Machine-learning estimates (not simulated directly)

* 4H-SiC channel with an amorphous Er0.5Ga0.5O1.09N0.27 dielectric: ML-r2SCAN with hybrid band edges (remark: a learned potential made the glass; this method failed a lab check; 4f levels left out) electron barrier -0.44 eV
* amorphous Ga0.7B0.3O1.5 on GaN: ML-r2SCAN with hybrid band edges (remark: a learned potential made the glass; this method failed a lab check) electron barrier 1.27 eV
* 4H-SiC channel with an amorphous yttrium disilicate dielectric: ML-r2SCAN with hybrid band edges (remark: a learned potential made the glass; this method failed a lab check) electron barrier 1.56 eV
* amorphous Bi0.7Zr0.3O1.65 on Si: ML-r2SCAN with hybrid band edges (remark: a learned potential made the glass; this method failed a lab check) electron barrier 0.36 eV
* amorphous Zn0.5Y0.5O1.71N0.19 on 4H-SiC: ML-r2SCAN with hybrid band edges (remark: a learned potential made the glass; this method failed a lab check) electron barrier -0.44 eV
* single-layer molybdenum disulfide channel with an amorphous B2Hf2O7 dielectric: ML-r2SCAN with hybrid band edges (remark: a learned potential made the glass; this method failed a lab check) electron barrier 2.53 eV
* gallium nitride channel with an amorphous Zr0.9B0.1O1.95 dielectric: ML-r2SCAN with hybrid band edges (remark: a learned potential made the glass; this method failed a lab check) electron barrier 1.45 eV
* amorphous Hf0.6Ge0.4O2 on InGaAs2: ML-r2SCAN with hybrid band edges (remark: a learned potential made the glass; this method failed a lab check) electron barrier 2.54 eV
* gallium nitride channel with an amorphous Si0.6Ho0.4O1.8 dielectric: ML-r2SCAN with hybrid band edges (remark: a learned potential made the glass; this method failed a lab check; 4f levels left out) electron barrier 3.05 eV
* 4H-SiC channel with an amorphous Ge0.8Si0.2O2 dielectric: ML-r2SCAN with hybrid band edges (remark: a learned potential made the glass; this method failed a lab check) electron barrier 0.52 eV
* In2AsP channel with an amorphous Tb0.7Ta0.3O1.54N0.17 dielectric: ML-r2SCAN with hybrid band edges (remark: a learned potential made the glass; this method failed a lab check; 4f levels left out) electron barrier 2.68 eV
* gallium nitride channel with an amorphous calcium zirconate dielectric: ML-r2SCAN with hybrid band edges (remark: a learned potential made the glass; this method failed a lab check) electron barrier 1.66 eV